Machine-learning estimates, not calculations

surrogate HSE06 gives the nearest-neighbour pair of Pt at a site normally held by Si and Au occupying one Si site in silicon a pair binding energy for a Fermi level at the valence band's top of 1.16 eV.

estimated HSE06 predicts that a nearest-neighbor pair of a Na_i interstitial and interstitial F in bulk 2H-WS2 has a neutral-state association energy of 2.13 eV.

estimated HSE06 predicts that F on O's site next to Mo on Ga's site in beta-Ga2O3 (space group C2/m) has a binding energy of the +4 complex of -1.34 eV.

ML-predicted HSE06 gives Cu on Zr's site next to interstitial O in Hf0.5Zr0.5O2 in hafnia's polar orthorhombic form, with Hf and Zr in alternate (001) planes a binding energy (positive if they attract) (Cu_Zr(-2) + O_i(0) → Cu_Zr–O_i(-2)) of 0.79 eV.